Estimates, from a fitted model

Columns: ML-estimated band gap [eV]; ML-estimated formation enthalpy [eV/atom]
KAlV0.3As1.7O7: 3.3, -2.13
RbYHf3O8: 5.4, -3.66
NaDy(PS3)2: 2.7, -1.09
CsCoAsO4: 3.3, -1.71
Al0.847Ga0.153N: 5.4, -1.51
Ga4Ge5Se8: 1.6, -0.55
K2In1.8Ga0.2SiS6: 3.3, -1.10
KNaV1.4As0.6O6: 3.1, -2.25
Ni0.85Co0.15O: 3.7, -1.28
KLiO: 4.0, -1.64
LiLa(Te2O5)2 (space group P4_2/nbc): 3.9, -1.75
ordered CdSi0.5Sn0.5P2: 1.9, -0.24
Ir6Ga32S21: 1.9, -0.74
Zn0.01Ga0.99Sb0.95Te0.05: 0.73, -0.22
FeGa2.8Al0.2: 0.40, -0.21
C2Ru5O13: 0.9, -1.16
GeAs2S6: 2.5, -0.23
Pb2Mo0.75W0.25O5: 3.8, -1.67
Bi0.57Sb1.43Te2S: 0.33, -0.18
CdGa4Sb4S0.85Se0.15: 0.8, -0.30
Na2Mg(SO4)2: 7.6, -2.14
LiIn0.4Al0.6S2: 4.0, -1.34
AgSe: 0.8, -0.10
Ba2GeSe2.25Te1.75: 1.5, -1.43